Output of a DFT surrogate for materials that may not exist (not calculations).

formula  symmetry  system  method  remark  result
CaReO4Cl  C2/m  -  ML-r²SCAN  -  elastic shear modulus 11.0 GPa
TiZn6Fe2Cu9O19  Cmc2_1  -  ML-r²SCAN  -  B_0 142 GPa
La2Sn2O7  P2_1/c  Va(La) migration, ion charge: 3, path: the easiest  ML-HSE06 on a learned potential's paths  -  migration barrier E_m 1.92 eV
Li7Ti5O12  C2/m  -  ML-r²SCAN  -  electron-phonon resistivity at 300 K 88 micro-ohm cm
Sc5ZrPd4  P4/mmm  -  ML-r²SCAN  -  B_0 105 GPa
amorphous Ge14Ga7Si11Se68  -  -  an ML model of a learned potential  -  density (d) 3.74 g/cm³
InSb(100) (F-43m) on InP(110) (F-43m)  -  -  ML-r²SCAN+rVV10  this method failed a lab check  separation work 0.78 J m⁻²
glassy Sc0.39Hf0.28Al0.2La0.13O0.82N0.55  -  -  ML-r²SCAN  a learned potential made the glass  low-frequency dielectric constant 21.2
AuLu on amorphous HfSiO4 with 4.5 O/nm² between them  -  -  ML-r²SCAN  a learned potential made the glass  unrelaxed work of adhesion 2.75 J m⁻²
C14H16N6O2  Cc  -  ML-r²SCAN, averaged at 300 K, over all directions  -  average hole effective mass 9.6 m₀
GaAs0.125Sb0.875/AlAs0.5Sb0.5 on InAs(001)  -  -  ML-HSE06 + spin-orbit coupling  this method failed a lab check  conduction-band edge of AlAs0.5Sb0.5 above that of GaAs0.125Sb0.875 0.25 eV
monolayer WSSe (Se side down) on Ni(111)  -  -  ML-r²SCAN+rVV10 with HSE06 band edges  this method failed a lab check  Schottky barrier Φ_n 0.95 eV